Machine-learning estimates, not calculations

P4/mbm Mo3B2(100) on Im-3m Ra(110)
functional: ML-predicted r²SCAN+rVV10
work of separation per unit area: 1.75 J/m2

NiSi2(111) grown on CaSb2O6(11-20)
functional: ML-predicted r²SCAN+rVV10
remark: this method failed a lab check: work of separation
work of separation per unit area: 2.54 J/m2

Ru5Si3(110) grown on KMgH3(110)
functional: ML-predicted r²SCAN+rVV10
remark: this method failed a lab check: work of separation
work of separation per unit area: 2.24 J/m2

6H SiC(0001)B grown on WS2(0001)
functional: ML-predicted r²SCAN+rVV10
work of separation per unit area: 0.55 J/m2

Be(0001) coating on Si-terminated V3Si(111)
functional: ML-predicted r²SCAN+rVV10
remark: this method has passed no lab check, and failed one on pairs that react
interface separation energy: 3.32 J/m2

Mg(0001) grown on Sc2Si2O7(110)
functional: ML-predicted r²SCAN+rVV10
remark: this method failed a lab check: work of separation
work of separation per unit area: 0.6 J/m2

ThP(100) grown on ZnSb(010)
functional: ML-predicted r²SCAN+rVV10
remark: this method failed a lab check: work of separation
work of separation per unit area: 0.98 J/m2

R-3m B13C2(0001) on R-3m MgB9N(0001)
functional: ML-predicted r²SCAN+rVV10
remark: this method failed a lab check: work of separation
work of separation per unit area: 4.51 J/m2

VB2(10-11) grown on Ti3SiC2(0001)
functional: ML-predicted r²SCAN+rVV10
work of separation per unit area: 4.72 J/m2

HfMo2(111) grown on Sr2PdO3(001)
functional: ML-predicted r²SCAN+rVV10
remark: this method failed a lab check: work of separation
work of separation per unit area: 1.98 J/m2

Fd-3m YIr2(100) on Cmcm InI(010)
functional: ML-predicted r²SCAN+rVV10
remark: this method failed a lab check: work of separation
work of separation per unit area: 2.04 J/m2

Fm-3m VH2(110) on P6/mmm YSi2(10-11)
functional: ML-predicted r²SCAN+rVV10
work of separation per unit area: 1.89 J/m2

I-43d Y2C3(100) on Pm-3m BaSnO3(100)
functional: ML-predicted r²SCAN+rVV10
remark: this method failed a lab check: work of separation
work of separation per unit area: 3.12 J/m2

WP2(010) grown on tetragonal HfO2(101)
functional: ML-predicted r²SCAN+rVV10
remark: this method failed a lab check: work of separation
work of separation per unit area: 0.76 J/m2

Pm-3n Mo3Si(100) on R-3m Bi2Se3(0001)
functional: ML-predicted r²SCAN+rVV10
remark: this method failed a lab check: work of separation
work of separation per unit area: 2.3 J/m2

TiW(111) [bcc (111)] grown on SrMg2As2(0001)
functional: ML-predicted r²SCAN+rVV10
remark: this method failed a lab check: work of separation
work of separation per unit area: 2.75 J/m2

P-6m2 WN(10-12) on I4/mmm Ba2ZrO4(001)
functional: ML-predicted r²SCAN+rVV10
remark: this method failed a lab check: work of separation
work of separation per unit area: 2.02 J/m2

P4/mmm FeNi(100) on Fd-3m ZnGa2O4(110)
functional: ML-predicted r²SCAN+rVV10
remark: this method failed a lab check: work of separation
work of separation per unit area: 2.18 J/m2

IrGe(001) grown on YGe3(010)
functional: ML-predicted r²SCAN+rVV10
work of separation per unit area: 2.75 J/m2

rhombohedral Al2O3(0001) grown on RbHoS2(0001)
functional: ML-predicted r²SCAN+rVV10
work of separation per unit area: 0.47 J/m2

Ir(111) grown on LiZnN(100)
functional: ML-predicted r²SCAN+rVV10
remark: this method failed a lab check: work of separation
work of separation per unit area: 2.18 J/m2

P63/mmc Nb4AlC3(0001) on P4/mbm Mo3B2(110)
functional: ML-predicted r²SCAN+rVV10
work of separation per unit area: 5.48 J/m2

Cu3Au(111) coating on SnO2(100)
functional: ML-predicted r²SCAN+rVV10
remark: this method failed a lab check: a work of adhesion's change between two substrates
interface separation energy: 1.27 J/m2

Fm-3m Al(100) on P63/mmc Tb(10-10)
functional: ML-predicted r²SCAN+rVV10
work of separation per unit area: 2.72 J/m2

P6322 Ni3N(11-21) on Fm-3m TiC(100)
functional: ML-predicted r²SCAN+rVV10
work of separation per unit area: 2.89 J/m2

Cu(111) grown on SrCuAs(11-20)
functional: ML-predicted r²SCAN+rVV10
remark: this method failed a lab check: work of separation
work of separation per unit area: 1.89 J/m2

ZrGe2(010) grown on HfIr3(100)
functional: ML-predicted r²SCAN+rVV10
work of separation per unit area: 6.02 J/m2

VB(010) grown on Nb2C(201)
functional: ML-predicted r²SCAN+rVV10
work of separation per unit area: 5.78 J/m2

P-3m1 Co2AlSi2(0001) on P4/mmm K2PdCl4(100)
functional: ML-predicted r²SCAN+rVV10
remark: this method failed a lab check: work of separation
work of separation per unit area: 0.28 J/m2

P-3m1 CaCd2Sb2(0001) on Pnma Sr2Si(010)
functional: ML-predicted r²SCAN+rVV10
work of separation per unit area: 1.32 J/m2

P63/mmc AlTi4N3(0001) on Pm-3m Sr3SnO(100)
functional: ML-predicted r²SCAN+rVV10
work of separation per unit area: 2.09 J/m2

Pm-3n V3Si(111) on R-3m Bi3Se4(0001)
functional: ML-predicted r²SCAN+rVV10
work of separation per unit area: 3.16 J/m2